ML-DFT (r2SCAN) gives (Be,Mo)Ox-inserted amorphous SiO₂/HfO₂ (inserted cations: 75% Be, 25% Mo) (remark: a learned potential made the glass; this method failed a lab check; the HfO2 is largely crystalline) a Vth shift of 0.08 V.
ML-HSE06+SOC gives the Si₁₋ₓGeₓ (x = 0.65625)–Si₁₋ₓGeₓ (x = 0.9375) heterointerface grown on Si(001) (remark: this method failed a lab check) a conduction band offset Ec(Si₀.₀₆₂₅Ge₀.₉₃₇₅) − Ec(Si₀.₃₄₃₇₅Ge₀.₆₅₆₂₅) of 0.1 eV.
ML-DFT (r2SCAN) predicts that a stack with In oxide between amorphous SiO₂ and amorphous HfO₂ (remark: a learned potential made the glass; this method failed a lab check; the HfO2 is largely crystalline) has a Vth shift of -0.17 V.
ML-HSE06+SOC predicts that the In₀.₃₁₂₅Al₀.₂₅Ga₀.₄₃₇₅As–aluminum antimonide heterointerface grown on InP(001) (remark: this method failed a lab check) has a conduction band offset Ec(AlSb) − Ec(In₀.₃₁₂₅Al₀.₂₅Ga₀.₄₃₇₅As) of 0.5 eV.
ML-r²SCAN+rVV10 predicts that SnO₂–BaO glass (89 mol% SnO₂, 11 mol% BaO) (remark: a learned potential made the glass) has a modulus of elasticity in tension of 109 GPa.
ML-r²SCANh gives lithium peroxide (P6₃/mmc) a static relative permittivity of 9.
ML-DFT (r2SCAN) predicts that KTlBiF₆ (P3) has a hole effective mass of 6 m_e.
ML-r²SCAN with HSE06 band edges predicts that N on O's site in AuAsO4 (C2/c) (remark: further charges may be stable) has a transition level ε(-/0) measured from the VBM of 2.8 eV.
ML-r²SCAN+rVV10 with HSE06 band edges predicts that substitutional In on the Cd site (InCd) in CdGa₄Sb₄Se (R3m) (remark: further charges may be stable) has a transition level ε(0/+) measured from the VBM of 0.8 eV.
ML-r²SCAN+rVV10 predicts that P63/mmc MoS2(0001) on P63/mmc AuSn(10-10) (remark: this method failed a lab check) has a work of separation (WoS) of 0.4 J/m2.
ML-DFT (r2SCAN) predicts that AgZn5Al4 (C2/m) has an estimated electronic band gap of 0.0 eV.
ML-r²SCAN with hybrid band edges predicts that amorphous Si₀.₉Nb₀.₁O₂.₀₅ on an InGaAs₂ substrate (remark: a learned potential made the glass; this method failed a lab check) has a conduction band offset Ec(Si₀.₉Nb₀.₁O₂.₀₅) − Ec(InGaAs₂) of 3.6 eV.
ML-r²SCAN+rVV10 gives Rb2Ge2Se5 (R3) a me* of 0.8 m_e.
ML-RPBE gives the (103) surface of NbPd2Ge2 (I4/mmm) a RPBE adsorption energy of H of 0.0 eV.
ML-hybrid DFT (HSE06) predicts that La₃Sb₂Se (P3̄m1) has an estimated electronic band gap of 0.0 eV.
ML-DFT (r2SCAN) gives Ti4ZnPt3 (P4/mmm) a K0 of 176 GPa.
ML-r²SCAN+rVV10 predicts that Fr₂Cs₄Be₃Zn₆I₂₄ (Cm) (remark: without LO-TO splitting) has a highest optical phonon frequency at Γ of 435 cm-1.
ML-DFT (r2SCAN) predicts that the (100) surface of BaNb3O7F3 (Cmm2) has an ionisation energy of 7.3 eV.
ML-r²SCAN+rVV10 gives CdSn3Se4S2Cl2 (P-3m1) (temperature: 300) a Tr(κL)/3 of the isotopically pure material at room temperature (BTE, r2SCAN functional) of 5 W/m-K.
ML-r²SCAN with HSE06 band edges predicts that Fe on Si's site in SiC (P63mc) (remark: further charges may be stable) has a transition level ε(-/0) measured from the VBM of 1.5 eV.
ML-r²SCAN+rVV10 with HSE06 band edges gives Pd₂B (110) [Pnnm] on top of cadmium telluride (110) [F4̄3m] (remark: this method failed a lab check) an n-type SBH of 0.4 eV.
ML-DFT (r2SCAN) gives Tc in Al at 550 K a Gibbs free energy of grain boundary segregation of -0.3 eV.
ML-DFT (r2SCAN) gives La₃YUO₉ (P321) a me* of 31 m_e.
ML-r²SCAN+rVV10 with HSE06 band edges predicts that Pt(111) on Zr-ended CaZrO3(010) (orthorhombic perovskite structure) has an n-type SBH of 3.1 eV.
ML-r²SCAN and r²SCAN+rVV10 gives Sr₃Y₂UP₆ (P6̄) an ε∞ of 11.
ML-hybrid DFT (HSE06) predicts that CoPtRh (Pmmm) has an estimated electronic band gap of 0.0 eV.
ML-DFT (r2SCAN) predicts that amorphous alumina covered by Pt₃Cr, interfacial oxygen 4.5 nm⁻² (remark: a learned potential made the glass) has a work of separation with slabs frozen at the interface geometry of 2.1 J/m2.
ML-hybrid DFT (HSE06) predicts that C₇H₁₃BCl₃NTi (P2₁) has an estimated electronic band gap of 3.3 eV.
ML-r²SCAN+rVV10 predicts that GeCrP₂S₆ (P2₁/c) (remark: without LO-TO splitting) has a highest optical phonon frequency at Γ of 601 cm-1.
ML-DFT (r2SCAN) gives Ca₂Th₄P₅ (P3̄m1) an estimated electronic band gap of 0.0 eV.
ML-DFT (r2SCAN) gives K₂BiMoSe₄(PSe₄) (Ibca) a hole effective mass of 3.2 m_e.
ML-DFT (r2SCAN) gives a solid solution of sodium in aluminum at a temperature of 850 K a Gibbs free energy of grain boundary segregation of -0.8 eV.